## melt-quenched amorphous GaGeSe (atomic ratio Ga:Ge:Se = 29:27:44)
ML-r2SCAN with HSE06's shift results
remark: a learned potential made the glass; this method failed a lab check
predicted Tauc gap: 0.99 eV

## melt-quenched amorphous GeAsTe (atomic ratio Ge:As:Te = 30:11:59)
ML-r2SCAN with HSE06's shift results
remark: a learned potential made the glass; this method failed a lab check
predicted Tauc gap: 0.55 eV

## melt-quenched amorphous GeTeSe (atomic ratio Ge:Te:Se = 24:52:24)
ML-r2SCAN with HSE06's shift results
remark: a learned potential made the glass; this method failed a lab check
predicted Tauc gap: 0.82 eV

## melt-quenched amorphous SiTeSe (atomic ratio Si:Te:Se = 24:60:16)
ML-r2SCAN with HSE06's shift results
remark: a learned potential made the glass; this method failed a lab check
predicted Tauc gap: 1.00 eV

## melt-quenched amorphous Si25.97P5.84La0.65O67.53
ML-r2SCAN with HSE06's shift results
remark: a learned potential made the glass; this method failed a lab check
predicted Tauc gap: 7.32 eV

## melt-quenched amorphous Zn21.5Zr19O59.5
ML-r2SCAN with HSE06's shift results
remark: a learned potential made the glass; this method failed a lab check
predicted Tauc gap: 4.47 eV

## amorphous Ni41Zr33Ti26 oxide
ML-r2SCAN with HSE06's shift results
remark: a learned potential made the glass; this method failed a lab check
predicted Tauc gap: 4.19 eV

## melt-quenched amorphous GeSeS (atomic ratio Ge:Se:S = 7:51:42)
ML-r2SCAN with HSE06's shift results
remark: a learned potential made the glass; this method failed a lab check
predicted Tauc gap: 1.85 eV

## melt-quenched amorphous Si–Zr–O–N (34.1 at.% Si, 3.4 at.% Zr, 37.5 at.% O and 25 at.% N)
ML-r2SCAN with HSE06's shift results
remark: a learned potential made the glass; this method failed a lab check
predicted Tauc gap: 4.04 eV

## melt-quenched amorphous BiAsTeS (atomic ratio Bi:As:Te:S = 34:2:27:37)
ML-r2SCAN with HSE06's shift results
remark: a learned potential made the glass; this method failed a lab check
predicted Tauc gap: 1.15 eV

## melt-quenched amorphous Ta16.3Bi15.6Ge1.3O66.8
ML-r2SCAN with HSE06's shift results
remark: a learned potential made the glass; this method failed a lab check
predicted Tauc gap: 4.03 eV

## melt-quenched amorphous HfTeSe (atomic ratio Hf:Te:Se = 7:51:42)
ML-r2SCAN with HSE06's shift results
remark: a learned potential made the glass; this method failed a lab check
predicted Tauc gap: 0.75 eV